Estimates, from a fitted model

Columns: ML-estimated dielectric constant; ML-estimated formation enthalpy per atom [eV atom⁻¹]; ML-estimated Young's modulus [GPa]
MgAlGeHO5, 7.7 -2.55 198
Pnma GdYO₃, 23.6 -3.86 190
Sn₀.₈₅Cd₀.₁₅Te, 121 -0.31 56
P3̄m1 ErAlO₃, 15.4 -3.78 305
LiZnTa₃O₉, 28.6 -2.83 182
Sr₄Zn₂MoO₈, 15.0 -2.60 142
FeSn₀.₂Ti₀.₈O₃, 36.5 -2.40 191
AlAuO3, 9.1 -1.72 196
P4/ncc SrBi₂O₄, 18.7 -1.82 50.1
CsSiBO₄, 6.0 -2.87 101
AlGd(NbO4)2, 20.1 -3.26 179
BaCaAl4Se8, 11.1 -1.49 48.8
Ba₁.₃Cu₀.₇YNbCe₀.₀₁₆O₆.₀₃₂, 25.9 -3.08 167
P6₃mc Al₀.₇₇In₀.₂₃N, 9.7 -1.24 260
CeTiNbO₆, 38.4 -3.36 157
Al0.77B0.23N, 9.6 -1.48 346
PrEu₂BrO₄, 14.4 -3.35 108
Ba₂Ho₀.₈Er₀.₂NbCe₀.₀₁₈O₆.₀₄, 40.0 -3.44 207
YbZrVO6, 17.6 -3.34 165
Li8TiGeTe3O14, 11.9 -2.04 80
Pnma ErGaO3, 16.3 -3.14 242
Sr3CaPtO6, 12.1 -2.59 152
Pnma LaZnO₃, 29.0 -2.75 156
TmNbO₄, 18.2 -3.46 173
SmHfNbO₆, 26.4 -3.50 189
SrMnS₃, 15.6 -1.39 68
NiGeO₂, 9.9 -1.35 99
Cs₂Ge₉Bi₆Te₁₈S, 64 -0.31 38.6
Rb₂Na₂GeO₄, 8.3 -1.95 51
ScV0.95Te2P0.05O8, 28.4 -2.09 85
Na2Te2Si7, 13.5 -0.25 51
Cs3N, 10.9 -0.11 10.2